Values estimated by a neural network for possibly hypothetical materials:

We ran ML-r2SCAN and r2SCAN+rVV10 on K3AsSe4 (space group P-1) and found that its electronic permittivity is 4.24.
We ran ML-r2SCAN+U, with HSE06's ε∞ on CaMn2(AsO4)2 (space group R-3) and found that its static dielectric constant is 14.3.
We ran ML-r²SCAN on ErOsB4 (space group Pbam) and found that its formation energy is -0.67 eV per atom.
We ran ML-r2SCAN+rVV10 on cadmium selenide (CdSe) (space group P6_3mc) and found that its mean linear thermal expansion at 300 K is 3.3 ppm/K.
When the (210) facet of ordered Pd2In0.5Ga0.5 (space group Pnma) is calculated with ML-r²SCAN, the work function is 4.65 eV.
When rhombohedral Cs2O(10-14) grown on orthorhombic Bi2TeO5(100) is calculated with ML-r2SCAN+rVV10 with HSE06 band edges, the valence offset (film less substrate) is 1.52 eV.
We ran ML-r²SCAN on GaSb(001) covered by C49-TiSi2 and found that its interface energy is 1.06 J/m².
When amorphous HfAsSe (atomic ratio Hf:As:Se = 25:47:28) is calculated with ML-r2SCAN+rVV10 (remark: a learned potential made the glass), the formation energy is -0.71 eV/atom.